# Properties predicted by machine learning for known or invented materials (not simulated directly)

ML-DFT (r2SCAN) gives BaSiGeO6 (P312) a bulk modulus of 129 GPa. ML-r2SCAN+rVV10 gives a tetragonal HfO2(001)/LaN(100) junction (remark: this method failed a lab check) a work of separation W_sep of 1.35 J/m2. ML-r2SCAN+rVV10 gives C10H12CuN8O (P-1) an effective hole mass of 16.0 m_0. ML-r2SCAN+rVV10 gives P63/mmc Er(0001) on Fm-3m Pt(111) (remark: this method failed a lab check) a work of separation W_sep of 5.43 J/m2. ML-r2SCAN+rVV10 with HSE06 band edges predicts that Rb2Te(110) covered by Na(111) (remark: this method failed a lab check) has an E_c − E_F at the interface of 0.34 eV. ML-r2SCAN+rVV10 predicts that InBaRbAs2 (C2/m) has an enthalpy of formation of -0.86 eV atom⁻¹. ML-r2SCAN+rVV10 gives the Pd(111)/Ta-ended Ta2N(0001) (ε-Fe2N structure) interface (remark: this method failed a lab check) a work of separation W_sep of 5.71 J/m2. ML-r2SCAN+rVV10 predicts that melt-quenched amorphous Ti12.9Ta10.7Hf7.9O68.5 (remark: a learned potential made the glass) has an E of 113 GPa. ML-DFT (r2SCAN) gives an Al13Zr5Ge2(103) slab (Immm) a surface energy γ of 1.57 J/m2. ML-r2SCAN with HSE06 band edges gives Tm on Mg's site in Mg2TaN3 (C2/m) (in the growth that favours it most) (remark: further charges may be stable) a formation energy with the Fermi level at midgap of -0.54 eV. an ML model of the study of adsorption in HSE06+D4 (starting from r2SCAN's structures) predicts that the (110) surface of FeNb3 (Pm-3m) has a ΔE_ads of H (HSE06-D4) of -1.11 eV. ML-r2SCAN+rVV10 predicts that Na6H8Cl2Mo2Te2Zn (Pc) has a bulk modulus of 27.8 GPa.